Surrogate-model predictions for real and hypothetical materials

[ML-r2SCAN+rVV10] Sn₂AsSe in R-3m: bulk modulus = 64 GPa